Predictions of a model fitted to DFT for possibly hypothetical materials (not first-principles results)

According to ML-HSE06 + SOC, In0.25Ga0.75Sb/InP on InP(001) (remark: this method failed a lab check) has a conduction band discontinuity ΔEc (positive if higher in InP) of -0.37 eV. At the ML-HSE06 + SOC level, the InP/AlSb0.625As0.375 heterojunction, (001) orientation, at the in-plane lattice constant of InAs0.25P0.75 (remark: this method failed a lab check) shows a conduction band discontinuity ΔEc (positive if higher in AlAs0.375Sb0.625) of 0.68 eV. At the ML-HSE06 + SOC level, the Ga0.9375In0.0625As/In0.4375Ga0.5625As0.75Sb0.25 heterojunction, (001) orientation, at the in-plane lattice constant of AlSb (remark: this method failed a lab check) shows a conduction band discontinuity ΔEc (positive if higher in In0.4375Ga0.5625As0.75Sb0.25) of 0.06 eV. At the ML-HSE06 + SOC level, the Ge0.78125Si0.21875/Si0.8125Ge0.15625Sn0.03125 heterojunction, (001) orientation, at the in-plane lattice constant of Si0.25Ge0.75 (remark: this method failed a lab check) shows a conduction band discontinuity ΔEc (positive if higher in Si0.8125Ge0.15625Sn0.03125) of -0.53 eV. According to ML-HSE06 + SOC, the ZnSe/GaSb0.375P0.625 heterojunction, (001) orientation, at the in-plane lattice constant of GaAs (remark: this method failed a lab check) has a conduction band discontinuity ΔEc (positive if higher in GaP0.625Sb0.375) of 0.26 eV. At the ML-HSE06 + SOC level, MgSe/Al0.0625Ga0.9375As0.4375Sb0.5625 on InP(001) (remark: this method failed a lab check) shows a conduction band discontinuity ΔEc (positive if higher in Al0.0625Ga0.9375As0.4375Sb0.5625) of -0.38 eV. According to ML-HSE06 + SOC, the MgTe0.6875S0.3125/Mg0.6875Zn0.3125Te heterojunction, (001) orientation, at the in-plane lattice constant of Zn0.5Cd0.5Te (remark: this method failed a lab check) has a conduction band discontinuity ΔEc (positive if higher in Zn0.3125Mg0.6875Te) of 0.14 eV. At the ML-HSE06 + SOC level, In0.5Al0.3125Ga0.1875As/In0.25Ga0.75As on InP(001) (remark: this method failed a lab check) shows a conduction band discontinuity ΔEc (positive if higher in In0.25Ga0.75As) of -0.25 eV. At the ML-HSE06 + SOC level, the Ge0.9375Si0.0625/Ge0.21875Si0.78125 heterojunction, (001) orientation, at the in-plane lattice constant of Si (remark: this method failed a lab check) shows a conduction band discontinuity ΔEc (positive if higher in Si0.78125Ge0.21875) of -0.29 eV. According to ML-HSE06 + SOC, the Ga0.6875Al0.3125As/GaP0.1875As0.8125 heterojunction, (001) orientation, at the in-plane lattice constant of ZnSe (remark: this method failed a lab check) has a conduction band discontinuity ΔEc (positive if higher in GaAs0.8125P0.1875) of -0.12 eV. At the ML-HSE06 + SOC level, the MgTe0.5625S0.4375/Cd0.9375Hg0.0625S heterojunction, (001) orientation, at the in-plane lattice constant of InP (remark: this method failed a lab check) shows a conduction band discontinuity ΔEc (positive if higher in Hg0.0625Cd0.9375S) of -1.49 eV. According to ML-HSE06 + SOC, the Ge0.90625Si0.09375/GaSb0.0625As0.9375 heterojunction, (110) orientation, at the in-plane lattice constant of GaAs (remark: this method failed a lab check) has a conduction band discontinuity ΔEc (positive if higher in GaAs0.9375Sb0.0625) of -0.01 eV. At the ML-HSE06 + SOC level, the In0.25Ga0.75As0.125P0.875/MgS heterojunction, (001) orientation, at the in-plane lattice constant of GaAs (remark: this method failed a lab check) shows a conduction band discontinuity ΔEc (positive if higher in MgS) of 0.35 eV. According to ML-HSE06 + SOC, the In0.375Al0.0625Ga0.5625P/GaAs heterojunction, (110) orientation, at the in-plane lattice constant of Ge (remark: this method failed a lab check) has a conduction band discontinuity ΔEc (positive if higher in GaAs) of -0.26 eV. At the ML-HSE06 + SOC level, the Ga0.875In0.125As/Ga0.75Al0.25As heterojunction, (001) orientation, at the in-plane lattice constant of Al0.25Ga0.75As (remark: this method failed a lab check) shows a conduction band discontinuity ΔEc (positive if higher in Al0.25Ga0.75As) of 0.33 eV. At the ML-HSE06 + SOC level, the Ga0.1875Al0.8125As/In0.6875Al0.3125As0.0625P0.9375 heterojunction, (001) orientation, at the in-plane lattice constant of In0.5625Al0.4375As (remark: this method failed a lab check) shows a conduction band discontinuity ΔEc (positive if higher in In0.6875Al0.3125As0.0625P0.9375) of 0.00 eV. At the ML-HSE06 + SOC level, ZnSe0.6875Te0.3125/ZnSe on InP(110) (remark: this method failed a lab check) shows a conduction band discontinuity ΔEc (positive if higher in ZnSe) of -0.20 eV. At the ML-HSE06 + SOC level, the Al0.0625Ga0.9375As0.125Sb0.875/In0.1875Al0.8125As0.125Sb0.875 heterojunction, (001) orientation, at the in-plane lattice constant of InP0.0625Sb0.9375 (remark: this method failed a lab check) shows a conduction band discontinuity ΔEc (positive if higher in In0.1875Al0.8125As0.125Sb0.875) of 0.80 eV. At the ML-HSE06 + SOC level, the Mg0.4375Zn0.5625Se/In0.125Al0.875As0.25P0.75 heterojunction, (001) orientation, at the in-plane lattice constant of InP (remark: this method failed a lab check) shows a conduction band discontinuity ΔEc (positive if higher in In0.125Al0.875As0.25P0.75) of -0.24 eV. At the ML-HSE06 + SOC level, InAs0.5P0.3125Sb0.1875/CdS0.75Te0.25 on In0.75Al0.25As(001) (remark: this method failed a lab check) shows a conduction band discontinuity ΔEc (positive if higher in CdS0.75Te0.25) of 0.19 eV. At the ML-HSE06 + SOC level, the Zn0.6875Cd0.3125S0.3125Se0.6875/Ge heterojunction, (001) orientation, at the in-plane lattice constant of Si0.5Ge0.5 (remark: this method failed a lab check) shows a conduction band discontinuity ΔEc (positive if higher in Ge) of 0.21 eV. According to ML-HSE06 + SOC, the In0.1875Al0.125Ga0.6875As/GaSb heterojunction, (001) orientation, at the in-plane lattice constant of InP (remark: this method failed a lab check) has a conduction band discontinuity ΔEc (positive if higher in GaSb) of 0.64 eV. At the ML-HSE06 + SOC level, the Al0.625In0.375Sb/Ga0.8125In0.1875Sb heterojunction, (001) orientation, at the in-plane lattice constant of In0.25Al0.75Sb (remark: this method failed a lab check) shows a conduction band discontinuity ΔEc (positive if higher in In0.1875Ga0.8125Sb) of -0.75 eV. According to ML-HSE06 + SOC, the In0.4375Al0.3125Ga0.25As/Al0.6875In0.3125As heterojunction, (001) orientation, at the in-plane lattice constant of InP (remark: this method failed a lab check) has a conduction band discontinuity ΔEc (positive if higher in In0.3125Al0.6875As) of 0.47 eV.